Machine-learning estimates (not calculations)

ML-r2SCAN gives Ta2Ti5Zn4Mo [I4/mmm] a shear elastic modulus of 58 GPa. ML-r2SCAN predicts that MoPd6Ga [P4/mmm, No. 123] has a shear elastic modulus of 76 GPa. ML-r2SCAN predicts that La8Y7ZrAl16Si16 [F-43m] has a shear elastic modulus of 54 GPa. ML-r2SCAN+rVV10 gives AlGa2Sb6 [P-1, No. 2] a shear elastic modulus of 18.8 GPa.